Output of a DFT surrogate for known or invented materials (not calculations):

1. Si–Zr–O–N glass (21.6 at.% Si, 13.8 at.% Zr, 51.6 at.% O and 12.9 at.% N): ML-r2SCAN+rVV10 (remark: a learned potential made the glass) Young's modulus 106 GPa
2. ErCu(SeO3)2Cl (P21/c): ML-HSE06 (remark: 4f levels left out) predicted band gap 3.8 eV
3. HgMg2Te3 (Cmc2_1), Te-on-Mg antisite defect (Te_Mg): ML-r2SCAN+rVV10 with HSE06 band edges (remark: further charges may be stable) transition level above valence band (+1/0) 0.7 eV
4. junction between Ga0.875In0.125P and Ga0.5Al0.5As, strained to GaAs (001): ML-HSE06 + SOC (remark: this method failed a lab check) electron barrier from the first layer into the second 0.2 eV
5. junction between Pb0.5Ba0.5HfO3 and PbSnO3, strained to LSAT (001): an ML model of a dielectric-dependent hybrid + SOC (remark: this method failed a lab check) hole barrier from the first layer into the second 0.2 eV
6. AlPd8Ga2 (C2/m): ML-r²SCAN plasma frequency 4.8 eV
7. K2CdZrSe4 (P2/m): ML-r2SCAN+rVV10 mean electron effective mass 0.5 m_e
8. La3NbN4 (Pmn21), at 300 K: ML-r²SCAN isotopically pure lattice thermal conductivity 6 W/(m K)
9. Mn2InP (P2_1/c): ML-HSE06 predicted band gap 0.0 eV
10. junction between MgTe0.8125S0.1875 and Mg0.5Hg0.5Te, strained to Cd0.5625Mg0.4375Te (001): ML-HSE06 + SOC (remark: this method failed a lab check) hole barrier from the first layer into the second -0.5 eV
11. Ni (111) on top of Y2SiO5 (−111): ML-r2SCAN+rVV10 with HSE06 band edges electron barrier 3.1 eV
12. Mg3Nb2O8 (R-3m): ML-r2SCANh electronic permittivity 3.3
13. NaLaBiRhS5 (C2/m): ML-r2SCAN+rVV10 predicted band gap 1.0 eV
14. Li5InO4 (P-4m2): ML-r2SCAN0 static dielectric constant 8
15. SrTiSiO5 (C2/c), (100) surface: ML-r²SCAN ionization energy 6.5 eV
16. 1L α-In2Se3 (tetrahedral In down)/Re (10-10): ML-r2SCAN+rVV10 with HSE06 band edges (remark: this method failed a lab check) electron barrier 0.3 eV
17. Ca2(O2)Cl2 (P-3m1): ML-HSE06 predicted band gap 5.2 eV
18. ordered AuYTe0.5S1.5 (C2), (210) face: ML-r²SCAN surface energy 0.4 J/m2
19. film of Fm-3m Al (110) on R-3c LaAlO3 (01-12): ML-r2SCAN+rVV10 (remark: this method failed a lab check) work of separation 1.6 J/m²
20. Zr2Ti4Mn3S3 (P4_2/n), (310) face: ML-r²SCAN surface energy 1.6 J/m2
21. Al (111) on top of NbC (110): ML-r2SCAN+rVV10 (remark: this method failed a lab check) work of separation 3.5 J/m²
22. Rb4TiO4 (P2_1/c): ML-r²SCAN electronic permittivity 2.8
23. K2PtF4 (C2/m): ML-r²SCAN hole mass 12 m_e
24. NbO(AsO4)·Zn2O (P2_12_12_1): ML-HSE06 predicted band gap 4.6 eV
25. Ca5Mg4Ga (P4/mmm): ML-r²SCAN plasma frequency 5.0 eV
26. Sb7As7H2S29 (Amm2): ML-r2SCAN+rVV10 formation energy -0.2 eV/atom
27. Pb (111) on top of RhSi (110): ML-r2SCAN+rVV10 (remark: this method failed a lab check) work of separation 1.3 J/m²
28. CaAl3As9O28 (C2), substitutional Cu impurity at the Ca site (Cu_Ca), in the growth environment that most promotes this defect: ML-r2SCAN with HSE06 band edges (remark: further charges may be stable) formation energy with Fermi level in mid gap 0.8 eV
29. MgMn2MoO6 (P2_1): ML-r2SCAN+U hole mass 6 m_e
30. Sc13Ge16 (Cmcm), Ge diffusion via vacancies, path: the easiest: ML-r2SCAN on a learned potential's paths migration barrier 0.7 eV
31. Sr3AcRhO6 (R-3c), neutral missing Rh atom (v_Rh), Rh-rich: ML-r²SCAN formation energy 3.0 eV
32. wurtz-stannite Cu2MgSiS4, substitutional Sc impurity at the Cu site (Sc_Cu), in the growth environment that most promotes this defect: ML-r2SCAN with HSE06 band edges (remark: further charges may be stable) formation energy with Fermi level in mid gap 3.5 eV